| Crystal | Symmetry | System | Functional | Remark | Result |
|---|---|---|---|---|---|
| monoclinic NbSe3(001)/rhombohedral SmSI(0001) | - | - | ML-r²SCAN+rVV10 with HSE06 band edges | this method failed a lab check; 4f levels left out | φBn 1.46 eV |
| HfTiMoO7 | P2_1/m | - | ML-r²SCAN+rVV10 | - | κL (avg., isotopically pure, 300 K, r2SCAN-BTE) 2.80 W/m·K |
| Zr5Si3 on diamond(111) | - | - | ML-r²SCAN with HSE06 band edges | this method failed a lab check | φBn 4.05 eV |
| ZnSiO3 | R-3 | Zn on Si's site, in the growth that favours it most | ML-r²SCAN with HSE06 band edges | further charges may be stable | formation energy (EF = Eg/2) 1.38 eV |
| TiSi3Ge4Se3S9 | P-1 | at 300 K | ML-r²SCAN+rVV10 | - | lattice thermal conductivity κ_pure of isotopically pure material 2.30 W/m·K |
| Ca3Mg6Nb7O24 | Pm | - | ML-HSE06 hybrid DFT | - | predicted bandgap 0.66 eV |
| Fe80Mo7B13 metallic glass (at.%) | - | - | ML-r2SCAN meta-GGA | a learned potential made the glass | formation energy per atom 0.12 eV atom⁻¹ |
| AlAs0.9375P0.0625/ZnSe0.625Te0.375 on GaAs(110) | - | - | ML-HSE06 + spin-orbit coupling | this method failed a lab check | CBO (ZnSe0.625Te0.375 − AlAs0.9375P0.0625) 0.10 eV |
| SrTi0.5Sn0.5O3/LaScO3 heterostructure grown on PrScO3(001) | - | - | an ML model of a dielectric-dependent hybrid + spin-orbit coupling | this method failed a lab check | VBO (SrSn0.5Ti0.5O3 − LaScO3) -0.23 eV |
| Rb12MgY13SbS25 | R3 | neutral vacant S site, S-rich | ML-r2SCAN meta-GGA | - | formation energy 5.14 eV |
| a-(SiO2)0.802(P2O5)0.156(Y2O3)0.042 | - | - | ML-r2SCAN meta-GGA | a learned potential made the glass | static dielectric constant 4.58 |
| a-Si0.95Al0.05O1.247N0.485 | - | - | ML-r2SCAN meta-GGA | a learned potential made the glass | predicted Eg (with band tails) 3.88 eV |
| TiFeSb | P4_2/mmc | - | ML-r2SCAN meta-GGA | without LO-TO splitting | highest-frequency Γ mode without LO–TO splitting 271 cm^-1 |
| Pt(001)/LiGaO2(100) | - | - | ML-r²SCAN+rVV10 with HSE06 band edges | - | φBn 2.23 eV |
| a-(SiO2)0.862(Al2O3)0.064(ZrO2)0.074 | - | - | ML-r²SCAN+rVV10 | a learned potential made the glass | formation energy per atom -3.02 eV atom⁻¹ |
| a-Si42N32H26 (mass density 2.613 g cm⁻³) | - | - | ML-r²SCAN+rVV10 | a learned potential made the glass | E 160 GPa |